Formula & Functional & Remark & W_sep [J m-2] \\
\hline
P-3m1 Sc2C(01-11) on P4/ncc Sr3SiO5(101) & ML-r²SCAN+rVV10 & this method failed a lab check & 1.6 \\